Q: What does ML-r²SCAN with HSE06 band edges give for an Al dopant on a Sc site in CaSc₂TiO₆ [R3] (under the most favorable growth conditions for the defect) (remark: further charges may be stable)?
A: The formation energy for EF in the middle of the band gap is 0.46 eV.

Task: estimate the ML model of the study of a defect (r²SCAN, against HSE06's band edges) result for an Er dopant on a Hf site in Hf₂(CN₂)N₂ [P3̄m1] (remark: further charges may be stable).
Answer: defect formation energy for a midgap Fermi level, minimized over the allowed atomic chemical potentials 0.72 eV

Task: estimate the ML model of the study of a defect (r²SCAN, against HSE06's band edges) result for interstitial Li in ScWN3 [R3c] (remark: further charges may be stable).
Answer: defect formation energy for a midgap Fermi level, minimized over the allowed atomic chemical potentials 0.20 eV

Task: estimate the ML-r²SCAN with HSE06 band edges result for a Mg dopant on an In site in corundum-type diindium trisulfide (under the most favorable growth conditions for the defect) (remark: further charges may be stable).
Answer: formation energy for EF in the middle of the band gap 0.95 eV

Q: What does an ML model of the study of a defect (r²SCAN, against HSE06's band edges, with one trapped carrier's self-interaction removed) give for a S dopant on a vanadium site in MgV₂O₆ (magnesium metavanadate) [C2/m] (remark: further charges may be stable)?
A: The defect formation energy for a midgap Fermi level, minimized over the allowed atomic chemical potentials is 0.82 eV.

Q: What does an ML model of the study of a defect (r²SCAN, against HSE06's band edges) give for a H interstitial defect in La₃SnO₆ [R3̄] (remark: further charges may be stable)?
A: The defect formation energy for a midgap Fermi level, minimized over the allowed atomic chemical potentials is 0.69 eV.

Q: What does ML-r²SCAN with HSE06 band edges give for a Sc dopant on a Fr site in Fr₂Mo₂O₇ [P1̄] (under the most favorable growth conditions for the defect) (remark: further charges may be stable)?
A: The formation energy for EF in the middle of the band gap is 0.91 eV.

Task: estimate the ML-r²SCAN with HSE06 band edges result for a B dopant on a C site in Al₄CO₄ (aluminium tetraoxycarbide) [Cmc2₁] (under the most favorable growth conditions for the defect) (remark: further charges may be stable).
Answer: formation energy for EF in the middle of the band gap 2.89 eV

Q: What does ML-r²SCAN with HSE06 band edges give for interstitial H in Dy2O3 [C2/m] (in the growth that favours it most) (remark: further charges may be stable)?
A: The formation energy for EF in the middle of the band gap is 1.14 eV.

Task: estimate the ML-r²SCAN with HSE06 band edges result for the Cr self-interstitial in Ga₂CrO₆ [Pca2₁] (under the most favorable growth conditions for the defect) (remark: further charges may be stable).
Answer: formation energy for EF in the middle of the band gap 0.40 eV

Q: What does ML-r²SCAN with HSE06 band edges give for a Te monovacancy in ordered Zn₀.₂₅Cd₀.₇₅Te [P4̄3m] (under the most favorable growth conditions for the defect) (remark: further charges may be stable)?
A: The formation energy for EF in the middle of the band gap is 1.83 eV.

Task: estimate the ML-r²SCAN+rVV10 with HSE06 band edges result for a C dopant on a Sb site in RhSbS₂ [Pnma] (under the most favorable growth conditions for the defect) (remark: further charges may be stable).
Answer: formation energy for EF in the middle of the band gap 3.27 eV